ScGe₃N₅ (001) [P2₁/m] was studied in ML-r2SCAN+rVV10, where its surface energy equals 1.04 J/m2.